- YbZr3RhO4 (space group I-4, no. 82): ML-PBEsol electron-phonon resistivity at 300 K 101 μΩ·cm